Calculated results with some random noise added

bixbyite In2O3 (Ia-3), nearest-neighbor pair of a missing In atom and N substituting for O by approximate HSE06 => (+4/+2) level measured from the valence band maximum 1.19 eV
alpha-quartz SiO2, nearest-neighbor pair of a H atom at an interstitial site and Hf at a Si site by approximate HSE06 => ε(+1/-1) − E_V 5.07 eV
elemental silicon, pair made of a substitutional Au impurity and vanadium at an interstitial site by approximate HSE06 => (2+/+) thermodynamic transition level above the valence band edge -0.1 eV
HfO2 (Pca21), Al on Hf's site next to Ta on Hf's site by approximate HSE06 (remark: some electrons of Al_Hf–Ta_Hf(-5) may be the host's own; Al_Hf–Ta_Hf(-5) may not be converged; some electrons of Al_Hf–Ta_Hf(-6) may be the host's own; Al_Hf–Ta_Hf(-6) may not be converged) => ε(-5/-6) above the valence band maximum 5.5 eV